According to ML-HSE06 hybrid DFT, Ba4CoTa10O30 (#44) has a predicted energy gap of 3.78 eV.
According to ML-HSE06 hybrid DFT, Sr5CaSi3 (#65) has a predicted energy gap of 0.20 eV.
According to ML-HSE06 hybrid DFT, In6CoF12 (#148) has a predicted energy gap of 0.89 eV.
At the ML-HSE06 hybrid DFT level, MgIn2Zn (#65) shows a predicted energy gap of 0.00 eV.
At the ML-HSE06 hybrid DFT level, Au3GaO4 (P21/c) shows a predicted energy gap of 0.65 eV.
According to ML-HSE06 hybrid DFT, GdCrInO6 (P-31c) has a predicted energy gap of 1.75 eV.
At the ML-HSE06 hybrid DFT level, BiSiTe3 (#148) shows a predicted energy gap of 1.16 eV.
At the ML-GW (G₀W₀@r2SCAN) level, Bi2MgO4 (#12) shows a predicted energy gap of 3.64 eV.